Machine-learning estimates, not calculations

the cubic CuAu3(111)/hexagonal TaS2(0001) interface was studied in ML-r2SCAN+rVV10, where its work of separation equals 1.03 J m⁻².
Within ML-r2SCAN+rVV10, the TiN(001)–ZnTiO3(0001) (ilmenite structure) interface (remark: this method failed a lab check: a work of adhesion's change between two substrates) is found to have a work of separation of 1.01 J m⁻².